Machine-learning estimates, not calculations

With surrogate HSE06, we obtain for I occupying one N site directly beside Zr on the Al sublattice in w-AlN a E_B (neutral) of 1.22 eV. With ML-predicted HSE06, we obtain for As in place of one O atom paired with Ta replacing a Hf atom in polar orthorhombic HfO2 a binding energy (positive if they attract) (As_O(-1) + Ta_Hf(-3) → As_O–Ta_Hf(-4)) of 0.47 eV. With ML-estimated r2SCAN, we obtain for the Ni interstitial [+3] in GaN (P63mc) (wurtzite) a migration energy of 1.5 eV. Calculations on interstitial H atoms in the -1 charge state in SnO2 (P42/mnm) (rutile) with estimated HSE06 yield an energy barrier for diffusion (excluding formation) of 0.77 eV.